A fitted model's guesses for known or invented materials (not first-principles results)

With ML-r²SCAN, we obtain for Cu2Hf2O5 (space group C2/m) a r²SCAN bandgap excluding SOC of 2.02 eV.